Crystal  Space group  Case  Method  Remark  Result
LaO<sub>1.348</sub>N<sub>0.101</sub> glass  -  -  ML-r²SCAN  a learned potential made the glass  low-frequency dielectric constant 27.0
Ba<sub>2</sub>MoAu<sub>2</sub>  Immm, orthorhombic  (001)-oriented surface  an ML model of the study of adsorption in HSE06 (starting from r2SCAN+rVV10's structures)  -  ΔE_O* (HSE06) -1.01 eV
CaTa<sub>2</sub>O<sub>6</sub>  Pmc2<sub>1</sub>, orthorhombic  point defect F<sub>O</sub>  ML-r2SCAN with HSE06 band edges  further charges may be stable  acceptor ionization energy (0/-) 4.67 eV
MnSnSb  P2<sub>1</sub>/c, monoclinic  (11-1)-oriented surface  an ML model of the study of adsorption in HSE06 (starting from r2SCAN's structures)  -  ΔE_Cl* (HSE06) -0.84 eV
Ge<sub>28</sub>Sb<sub>12</sub>S<sub>60</sub> glass  -  -  ML-r2SCAN+rVV10  a learned potential made the glass  per-atom formation energy -0.24 eV/atom
junction between Al<sub>0.375</sub>Ga<sub>0.625</sub>As<sub>0.4375</sub>P<sub>0.5625</sub> and GaAsP (P content 37.5%), coherently strained to (001)-oriented GaAs  -  -  ML-HSE06 + spin-orbit coupling  this method failed a lab check  conduction band offset E<sub>c</sub>(GaAs<sub>0.625</sub>P<sub>0.375</sub>) − E<sub>c</sub>(Al<sub>0.375</sub>Ga<sub>0.625</sub>As<sub>0.4375</sub>P<sub>0.5625</sub>) 0.07 eV
PrPdGa<sub>2</sub>  Cmcm, orthorhombic  -  ML-HSE  4f levels left out  estimated electronic band gap 0.00 eV
Pb<sub>3</sub>SiO<sub>5</sub>  P2<sub>1</sub>, monoclinic  -  ML-r2SCAN, quasi-harmonic to first order  -  mean linear thermal expansion coefficient at room temperature from r2SCAN 10.8 ppm/K
P-43m Cu<sub>3</sub>NbS<sub>4</sub>(110) on I-42m Cu<sub>2</sub>CdGeTe<sub>4</sub>(001)  -  -  ML-r2SCAN+rVV10  this method failed a lab check  ideal work of separation 0.68 J/m^2
85.7SiO<sub>2</sub>·9.7La<sub>2</sub>O<sub>3</sub>·4.6Y<sub>2</sub>O<sub>3</sub> glass  -  -  ML-r2SCAN+rVV10  a learned potential made the glass  per-atom formation energy -3.18 eV/atom
Th<sub>3</sub>TlO<sub>6</sub>  P2/m, monoclinic  neutral point defect v<sub>Tl</sub>, in the thallium-rich limit  ML-r²SCAN  -  defect formation enthalpy ΔH<sub>f</sub> 0.67 eV
junction between SiGe (Ge content 75%) and GaAsP (P content 68.75%), coherently strained to (001)-oriented GaAs  -  -  ML-HSE06 + spin-orbit coupling  this method failed a lab check  conduction band offset E<sub>c</sub>(GaAs<sub>0.3125</sub>P<sub>0.6875</sub>) − E<sub>c</sub>(Si<sub>0.25</sub>Ge<sub>0.75</sub>) 0.14 eV
SrGeP<sub>2</sub>  P4<sub>1</sub>2<sub>1</sub>2, tetragonal  -  ML-r2SCAN+rVV10  -  direction-averaged phonon thermal conductivity of the isotopically pure crystal at room temperature from the Boltzmann transport equation with r2SCAN 1.53 W/(m·K)
F-43m ZnTe(100) on P4/mmm K<sub>2</sub>PdCl<sub>4</sub>(201)  -  -  ML-r2SCAN+rVV10  this method failed a lab check  ideal work of separation 0.27 J/m^2
Sr<sub>9</sub>Ce<sub>6</sub>Hf<sub>3</sub>Ga<sub>2</sub>N<sub>20</sub>  C2/m, monoclinic  temperature: 300 K  ML-r²SCAN  -  lattice thermal conductivity without isotope scattering 3.5 W/(m·K)
TaGe<sub>2</sub> on a Ge(110) substrate  -  -  ML-r²SCAN  -  interfacial energy 1.17 J/m^2
Eu2CdF6  P21/c  (10-2) surface, from the bulk band edges  ML-HSE  -  E<sub>vac</sub> − E<sub>VBM</sub> 4.48 eV
Fm-3m KCl(100)/C2/c LaNbO<sub>4</sub>(010) interface  -  -  ML-r2SCAN+rVV10 with HSE06 band edges  -  valence band offset E<sub>v</sub>(KCl) − E<sub>v</sub>(LaNbO<sub>4</sub>) -0.13 eV
Be<sub>2</sub>Si<sub>7</sub>O<sub>16</sub>  I-42m, tetragonal  (211)-oriented surface  ML-r²SCAN  -  E<sub>vac</sub> − E<sub>VBM</sub> 6.86 eV
InGaSe<sub>2</sub>  R3m, rhombohedral  point defect v<sub>Se</sub>  ML-HSE  further charges may be stable  acceptor ionization energy (0/-) 1.02 eV
TiGe<sub>2</sub> on a GaP(110) substrate  -  -  ML-r2SCAN with HSE06 band edges  this method failed a lab check  electron barrier height 1.13 eV
Zn<sub>2</sub>GeS<sub>4</sub>  I-42m, tetragonal  -  ML-r²SCAN  -  formation energy from the elements -0.72 eV/atom
Sr2PdAu4Zn3  P-4m2  -  ML-r²SCAN  -  plasma frequency 4.69 eV
phosphorus in copper at 550 K  -  -  ML-r²SCAN  -  free energy of solute segregation to grain boundaries -0.87 eV